CaLa₂N₃ [#217] / ML-DFT (PBEsol) / G-modulus 37.0 GPa
Zn6GaCuSe2S6 [F-43m] / ML-r²SCAN+rVV10 / G-modulus 34.0 GPa
Y8HfAs8AuF3 [R-3m] / ML-r²SCAN+rVV10 / G-modulus 44.7 GPa
Rb₂K₂ZrPo₄ [#195] / ML-r2SCAN meta-GGA / G-modulus 4.72 GPa
U₂In₃GaC₃N [#194] / ML-DFT (PBEsol) / G-modulus 52 GPa
Ba₃Ga₂Si₄ [#63] / ML-r2SCAN meta-GGA / G-modulus 35.6 GPa
La₈Co₈S₃O₂₁ [#12] / ML-r2SCAN meta-GGA / G-modulus 61 GPa
Mn₂OsGe [#11] / ML-r2SCAN meta-GGA / G-modulus 68 GPa
Ge₂TlC [#194] / ML-r2SCAN meta-GGA / G-modulus 36.6 GPa
ordered Mg₀.₅Cd₀.₅Se [#92] / ML-r2SCAN meta-GGA / G-modulus 13.4 GPa
TiAl₂Ge [#131] / ML-r2SCAN meta-GGA / G-modulus 79 GPa
BaSrTiF6 [Pc] / ML-r²SCAN+U+rVV10 / G-modulus 22.3 GPa